Machine-learning estimates for possibly hypothetical materials (not first-principles results)

When P4$_{2}$/mnm SnO$_{2}$ (101) covered by Cmcm CaAg (001) is calculated with ML-r2SCAN+rVV10 (remark: this method failed a lab check), the ideal work of separation is 2.63 J m⁻². When Ibam SiSe$_{2}$ (010) covered by Pm$\bar{3}$m ScAl$_{3}$ (110) is calculated with ML-r2SCAN+rVV10 (remark: this method failed a lab check), the ideal work of separation is 0.80 J m⁻². When P$\bar{4}$3m Cu$_{3}$TaS$_{4}$ (100) covered by P4mm PbTiO$_{3}$ (210) is calculated with ML-r2SCAN+rVV10 (remark: this method failed a lab check), the ideal work of separation is 1.02 J m⁻². When P4mm PbTiO3(210) on P63/mmc Ti3AlC2(0001) is calculated with ML-r2SCAN+rVV10 (remark: this method failed a lab check), the ideal work of separation is 3.47 J m⁻². When Fm$\bar{3}$m CaO (100) covered by F$\bar{4}$3m CdTe (110) is calculated with ML-r2SCAN+rVV10 (remark: this method failed a lab check), the ideal work of separation is 0.35 J m⁻². We ran ML-r2SCAN+rVV10 on P2$_{1}$2$_{1}$2$_{1}$ Ag$_{2}$SiO$_{3}$ (001) covered by Pnma PtSi (100) (remark: this method failed a lab check) and found that its ideal work of separation is 2.50 J m⁻². When F-43m ScNiBi(110) on Cmcm BaZnOS(110) is calculated with ML-r2SCAN+rVV10 (remark: this method failed a lab check), the ideal work of separation is 1.68 J m⁻². We ran ML-r2SCAN+rVV10 on P4mm BaTiO3(110) on Fm-3m AgCl(110) (remark: this method failed a lab check) and found that its ideal work of separation is 1.19 J m⁻².